Rough figures, taken from calculations and perturbed at random

α-Al₂O₃ (R-3c), carbon incorporated on the aluminum sublattice adjacent to an aluminum vacancy / approximate hybrid DFT (HSE06) (remark: C_Al–v_Al(-3) may not be converged; C_Al–v_Al(-4) may not be converged) / E_CBM - E(3-/4-) 1.86 eV
m-HfO₂, barium incorporated on the hafnium sublattice adjacent to an oxygen vacancy / approximate hybrid DFT (HSE06) / E(1-/2-) - E_VBM 4.54 eV
Si, substitutional gold adjacent to substitutional tin / approximate hybrid DFT (HSE06) / association energy (neutral pair from neutral constituents, positive if bound) 0.26 eV
4H-SiC, aluminum incorporated on the silicon sublattice adjacent to chlorine incorporated on the carbon sublattice / approximate hybrid DFT (HSE06) / E(1+/0) - E_VBM 1.7 eV